Predictions of a model fitted to DFT for real and hypothetical materials.

Compound & Functional & Remark & n-type SBH [eV] \\
\hline
C2/m TaSb2(10-1) on R-3 CaMgC2O6(21-34) & ML-r2SCAN+rVV10 with HSE06 band edges & this method failed a lab check & 3.57 \\
bismuth(01-15)/barium sulfide (100) contact & ML-r2SCAN+rVV10 with HSE06 band edges & this method failed a lab check & 1.37 \\
potassium(100)/MgPSe3(0001) contact & ML-r2SCAN+rVV10 with HSE06 band edges & this method failed a lab check & 0.68 \\
I4/mmm HfH2(101) on P4/nmm BaHfN2(001) & ML-r2SCAN+rVV10 with HSE06 band edges & this method failed a lab check & 0.86 \\
yttrium monoselenide (100)/dicalcium silicate (100) contact & ML-r2SCAN+rVV10 with HSE06 band edges & this method failed a lab check & 1.07 \\
P-6m2 TaN(10-11) on F-43m ZnSe(110) & ML-r2SCAN+rVV10 with HSE06 band edges & this method failed a lab check & 0.49 \\
Pm-3m HoMg(110) on F-43m ZnS(110) & ML-r2SCAN+rVV10 with HSE06 band edges & this method failed a lab check; 4f levels left out & 0.86 \\
manganese bismuth (10-10)/potassium zinc fluoride (100) contact & ML-r2SCAN+rVV10 with HSE06 band edges & this method failed a lab check & 2.60 \\
copper(100)/silver gallium telluride (101) contact & ML-r2SCAN+rVV10 with HSE06 band edges & this method failed a lab check & 0.50 \\
ruthenium(10-10)/silver bromide (100) contact & ML-r2SCAN+rVV10 with HSE06 band edges & this method failed a lab check & 0.79 \\
I4/m Nb4N5(100) on Cmc21 Si2N2O(010) & ML-r2SCAN+rVV10 with HSE06 band edges & this method failed a lab check & 3.96 \\
P-31m Ta2N(11-2-1) on P4mm PbTiO3(210) & ML-r2SCAN+rVV10 with HSE06 band edges & this method failed a lab check & 0.35 \\
niobium phosphide (001)/magnesium germanium arsenide (110) contact & ML-r2SCAN+rVV10 with HSE06 band edges & this method failed a lab check & 0.81 \\
silver(111)/cesium dichloroiodide (01-12) contact & ML-r2SCAN+rVV10 with HSE06 band edges & this method failed a lab check & 1.28 \\
ditantalum nitride (10-10)/cubic cadmium selenide (110) contact & ML-r2SCAN+rVV10 with HSE06 band edges & this method failed a lab check & -0.23 \\
hafnium carbide (100)/neodymium phosphate (001) contact & ML-r2SCAN+rVV10 with HSE06 band edges & this method failed a lab check; 4f levels left out & 3.12 \\